Surrogate-model predictions for materials that may not exist (not simulated directly).

As36S15Sb7Se42 glass by ML-HSE06 (remark: a learned potential made the glass) → estimated gap without tail states 2.18 eV
amorphous La56Si44 oxynitride with 37% N by ML-HSE06 (remark: a learned potential made the glass) → estimated gap with tail states 3.92 eV
amorphous Mg51Si49 oxynitride with 40% N by ML-HSE06 (remark: a learned potential made the glass) → estimated gap with tail states 4.00 eV
Ga6Ge28Se41Si25 glass by ML-HSE06 (remark: a learned potential made the glass) → estimated gap without tail states 1.89 eV
amorphous Mg39Y35Sb26 oxynitride with 31% N by ML-HSE06 (remark: a learned potential made the glass) → estimated gap with tail states 3.20 eV
As17Ga16S32Se35 glass by ML-HSE06 (remark: a learned potential made the glass) → estimated gap without tail states 2.12 eV
Si0.72Al0.14Sr0.14O1.79 glass by ML-r2SCAN (remark: a learned potential made the glass) → estimated gap with tail states 4.50 eV
Al0.72La0.22Si0.06O1.53 glass by ML-r2SCAN (remark: a learned potential made the glass) → estimated gap with tail states 4.18 eV
amorphous Ge21S54Se25 by ML-r²SCAN+D3 (remark: a learned potential made the glass) → estimated gap without tail states 2.18 eV
Sr0.41Ti0.32Si0.27OxNy glass (N/(N+O) = 0.3) by ML-HSE06 (remark: a learned potential made the glass) → estimated gap with tail states 3.52 eV
amorphous Si87Ta13 oxynitride with 40% N by ML-HSE06 (remark: a learned potential made the glass) → estimated gap with tail states 3.32 eV
Al0.69Ti0.18Si0.13O1.655 glass by ML-HSE06 (remark: a learned potential made the glass) → estimated gap with tail states 4.48 eV
amorphous Si12Se69S19 by ML-r²SCAN+D3 (remark: a learned potential made the glass) → estimated gap without tail states 1.87 eV
Ge55S15Se14Si16 glass by ML-HSE06 (remark: a learned potential made the glass) → estimated gap without tail states 1.68 eV
Y0.64Si0.29Ta0.07OxNy glass (N/(N+O) = 0.08) by ML-HSE06 (remark: a learned potential made the glass) → estimated gap with tail states 4.71 eV
Si0.77Sc0.23OxNy glass (N/(N+O) = 0.12) by ML-HSE06 (remark: a learned potential made the glass) → estimated gap with tail states 4.76 eV